formula & space group & case & theory & remark & result \\
\hline
Tl(0001)/orthorhombic perovskite-structured NaTaO₃(120) stack & - & - & ML-r2SCAN+rVV10 & this method failed a lab check & reversible work per unit area to separate the interface into two free surfaces 0.31 J m⁻² \\
Ga₁₂SbAs₂P₉ & P1̄, triclinic & neutral point defect Va_Sb, Sb-rich conditions & ML-r2SCAN+rVV10 & - & formation energy E_f 2.78 eV \\
WRh₂Ni & P4/mmm, tetragonal & (001) facet & ML-r²SCAN & - & adsorption energy E_ads of H at the r2SCAN level -0.69 eV \\
a-ZrO₂ with a Zn₃V overlayer & - & - & ML-r²SCAN & a learned potential made the glass; this method failed a lab check & effective work function (EWF) 3.92 eV \\
V₃Ir₅ & Cmmm, orthorhombic & (111) facet & ML-r²SCAN & - & work function 4.59 eV \\
LaTi₄S₈ & R3̄m, rhombohedral & (011̄8) facet & ML-rev-vdW-DF2 & - & work function 4.66 eV \\
Sr₂AuInO₄ & P4/mmm, tetragonal & - & ML-HSE & - & optical dielectric constant 3.96 \\
InₓGa₁₋ₓAs (x = 0.4375)–In₀.₆₈₇₅Al₀.₁₈₇₅Ga₀.₁₂₅P heterointerface on AlAs(001) & - & - & ML-HSE06+SOC & this method failed a lab check & valence band offset ΔE_v (positive if lower in In₀.₆₈₇₅Al₀.₁₈₇₅Ga₀.₁₂₅P) 0.66 eV \\